C4H4CuN2O4Tc (P2_1/c, monoclinic)
functional: ML-r2SCAN+rVV10 shifted to the HSE06 gap
optical anisotropy Δn (589 nm): 0.69

YInW2O8 (P1, triclinic)
functional: ML-r2SCAN+U shifted to the HSE06 gap
optical anisotropy Δn (589 nm): 0.120

NaCoCr2O8 (P-1, triclinic)
functional: ML-r2SCAN+U shifted to the HSE06 gap
optical anisotropy Δn (589 nm): 0.158

potassium trisulfide (K2S3) (Cmc2_1, orthorhombic)
functional: ML-r2SCAN+rVV10 shifted to the HSE06 gap
optical anisotropy Δn (589 nm): 0.60

La3Gd3Al2O12 (P1, triclinic)
functional: ML-r2SCAN shifted to the HSE06 gap with spin–orbit coupling
optical anisotropy Δn (589 nm): 0.027

Al2NiO4 (Cmce, orthorhombic)
functional: ML-r2SCAN+U shifted to the HSE06 gap
optical anisotropy Δn (589 nm): 0.0174

KRb2SrCl5 (C2)
functional: ML-r2SCAN+rVV10 shifted to the HSE06 gap
optical anisotropy Δn (589 nm): 0.0063

Ca2ScUS6 (P2_1/c, monoclinic)
functional: ML-r2SCAN shifted to the HSE06 gap
optical anisotropy Δn (589 nm): 0.035

BaCaF6 (C2/m)
functional: ML-r2SCAN+U shifted to the HSE06 gap
optical anisotropy Δn (589 nm): 1.09

Ga2Cu2BPS4 (P-1, triclinic)
functional: ML-r2SCAN+rVV10 shifted to the HSE06 gap
optical anisotropy Δn (589 nm): 0.148

C16H17ClO (P2_1, monoclinic)
functional: ML-r2SCAN+rVV10 shifted to the HSE06 gap
optical anisotropy Δn (589 nm): 0.214

BaNi4Mo3O13 (C2/c, monoclinic)
functional: ML-r2SCAN+U shifted to the HSE06 gap
optical anisotropy Δn (589 nm): 0.076

KLaI4 (P2/m, monoclinic)
functional: ML-r2SCAN shifted to the HSE06 gap with spin–orbit coupling
optical anisotropy Δn (589 nm): 0.109

K3MgBr5 (I4/mcm)
functional: ML-r2SCAN+rVV10 shifted to the HSE06 gap
optical anisotropy Δn (589 nm): 0.0043

Na3AcU2O9 (P-3m1)
functional: ML-r2SCAN shifted to the HSE06 gap
optical anisotropy Δn (589 nm): 0.0107

SmLaCl6 (C2, monoclinic)
functional: ML-r2SCAN+rVV10 shifted to the HSE06 gap
optical anisotropy Δn (589 nm): 0.057

AgCoVO4 (I-4, tetragonal)
functional: ML-r2SCAN+U shifted to the HSE06 gap
optical anisotropy Δn (589 nm): 0.044

Rb2SrV2O7 (I4/mmm, tetragonal)
functional: ML-r2SCAN shifted to the HSE06 gap
optical anisotropy Δn (589 nm): 0.134

MnGa2Te3S (P1)
functional: ML-r2SCAN+rVV10 shifted to the HSE06 gap
optical anisotropy Δn (589 nm): 0.150

Hf2SeO3 (P-3m1, trigonal)
functional: ML-r2SCAN+rVV10 shifted to the HSE06 gap
optical anisotropy Δn (589 nm): 0.112

Ba3LaAlTiO8 (Pc)
functional: ML-r2SCAN shifted to the HSE06 gap
optical anisotropy Δn (589 nm): 0.030

Si3AgAsW2O14 (I-4)
functional: ML-r2SCAN+U shifted to the HSE06 gap
optical anisotropy Δn (589 nm): 0.051

LaAgO2 (I4_1md, tetragonal)
functional: ML-r2SCAN+rVV10 shifted to the HSE06 gap
optical anisotropy Δn (589 nm): 0.050

TlBr5 (Cm)
functional: ML-r2SCAN+rVV10 shifted to the HSE06 gap
optical anisotropy Δn (589 nm): 0.95

Cs2ZrSe3 (Cmcm, orthorhombic)
functional: ML-r2SCAN+rVV10 shifted to the HSE06 gap
optical anisotropy Δn (589 nm): 0.40

AgAsCBr2 (Cmcm, orthorhombic)
functional: ML-r2SCAN shifted to the HSE06 gap with spin–orbit coupling
optical anisotropy Δn (589 nm): 0.60

YTeF7 (P2_1/c, monoclinic)
functional: ML-r2SCAN shifted to the HSE06 gap
optical anisotropy Δn (589 nm): 0.046

PoSe2 (P-3m1, trigonal)
functional: ML-r2SCAN shifted to the HSE06 gap
optical anisotropy Δn (589 nm): 0.79

Cr4Ge2F21 (Pnma)
functional: ML-r2SCAN+U shifted to the HSE06 gap
optical anisotropy Δn (589 nm): 0.0230

beta-potassium bismuth sulfide
functional: ML-r2SCAN+rVV10 shifted to the HSE06 gap
optical anisotropy Δn (589 nm): 0.39

Th2In3Cu6Bi3Se6S10 (P2_1, monoclinic)
functional: ML-r2SCAN shifted to the HSE06 gap
optical anisotropy Δn (589 nm): 0.200

InGeAsSe (P3m1, trigonal)
functional: ML-r2SCAN+rVV10 shifted to the HSE06 gap
optical anisotropy Δn (589 nm): 0.28